Learned estimates of DFT results (not first-principles results)

Ba3Mn2Ru9 in Immm by ML-r²SCAN -> predicted bandgap 0.00 eV
Cs₄Ge₃PbBr₁₂ in Cmm2, (110) surface plane, from the bulk band edges by ML-HSE -> IP 5.02 eV
monolayer ZrS2 on Ta(110) by ML-r²SCAN+rVV10 -> unrelaxed separation energy per unit area 3.12 J/m2
Sb₃Y on top of a-ZrO₂ by ML-r²SCAN (remark: a learned potential made the glass; this method failed a lab check) -> WF_eff 3.94 eV
aluminium orthophosphate in Pnma, (010) surface plane by ML-r²SCAN+U -> IP 8.67 eV
WLa₂MgO₇ in P2₁/c by ML-r²SCAN -> predicted bandgap 3.52 eV
CoCaCl₄ in I4₁/a by ML-r²SCAN+U+rVV10 -> E_f -1.86 eV per atom
a-Si₀.₄₃Ti₀.₂₄Hf₀.₁₈La₀.₁₅O₁.₉₃ by ML-r²SCAN (remark: a learned potential made the glass) -> static relative permittivity εr 12.5